Machine-learning estimates, not calculations

According to ML-r2SCAN+rVV10, hexagonal PtSb(10$\bar{1}$1) deposited on cubic FeCo(110) has a work of separation per unit area of 2.87 J/m². According to ML-r2SCAN+rVV10, orthorhombic YGe(001) deposited on cubic ErSb(100) has a work of separation per unit area of 1.19 J/m². At the ML-r2SCAN+rVV10 level, P6/mmm AlB2(10-12) on Pm-3m ZrRh3(100) shows a work of separation per unit area of 4.86 J/m². At the ML-r2SCAN+rVV10 level, cubic Nb$_{3}$Ge(100) deposited on cubic Mo$_{3}$Si(110) shows a work of separation per unit area of 4.8 J/m².